Estimates, from a fitted model

For each compound: ML-estimated atomic volume Ω [Å³]; ML-estimated Debye temperature θ_D [K]; ML-estimated total thermal conductivity [W/m·K]; ML-estimated formation enthalpy [eV/atom]
GdKCS$_3$F$_2$: 20.5, 234, 1.28, -1.97
Ag$_2$Au$_7$Gd$_3$: 19.75, 173, 24.7, -0.59
H$_4$ZnTa$_4$Se$_4$O$_2$: 15.16, 226, 2.07, -0.96
FeH$_{12}$P$_3$Cl$_6$ [P2$_1$2$_1$2$_1$, orthorhombic]: 14.47, 245, 1.43, -0.54
Ca2Ge5Pt3: 18.68, 252, 11.1, -0.73
Cs$_6$Hf$_2$I$_{17}$K$_3$: 46.3, 104, 0.344, -1.56
Rh$_{0.3}$Ni$_{2.7}$Ge: 11.61, 393, 10.7, -0.32
Tl$_2$Mg$_3$O$_6$: 11.98, 388, 4.95, -1.96
NbLaNaCsO$_5$: 16.84, 321, 1.17, -2.93
GaCdLi$_5$Sr$_3$H$_{16}$: 10.71, 453, 2.02, -0.39
Al4Co3C6N9F18: 12.64, 397, 2.86, -1.85
Cu$_2$Ba$_5$P$_4$O$_2$: 24.6, 253, 1.21, -1.50
CsIF6: 18.58, 150, 0.58, -1.95
Ba2YbAsO6: 14.27, 395, 3.72, -3.01
IrSe: 16.82, 232, 19.1, -0.17
Sn$_2$SeS: 25.4, 201, 1.18, -0.49
NaNbPS6: 23.5, 223, 1.61, -0.78
DySiPt2: 17.29, 279, 11.3, -1.16
NbAgSO$_6$: 13.16, 312, 1.24, -1.79
CoAu7Cl12: 24.6, 120, 0.88, -0.42
CdKC$_3$S$_3$P$_3$ [P2$_1$/c, monoclinic]: 23.0, 186, 1.65, -0.08
Na$_4$IrInN$_2$O$_4$: 13.25, 338, 2.22, -1.14
In$_6$TiSi$_2$O$_9$: 16.45, 300, 2.07, -2.04
SrCe$_{0.84}$Y$_{0.16}$O$_{2.975}$: 15.53, 409, 2.96, -3.53
V$_2$MnSr$_5$O$_{11}$: 14.02, 415, 1.78, -3.00
VHg$_2$H$_{10}$C$_4$ClO: 11.58, 215, 1.08, -0.26
Mn2RuSn2Pt: 18.42, 254, 8.8, -0.33
TmKSe$_2$: 28.0, 237, 2.90, -1.98
Pd$_6$PS$_5$Br [F-43m, cubic]: 18.05, 224, 2.19, -0.42
Rb2NaSmMo3O12: 17.36, 280, 1.26, -2.40
WK$_3$ClO$_4$: 20.9, 224, 1.29, -2.30
MnSbClO4: 14.97, 348, 3.83, -1.61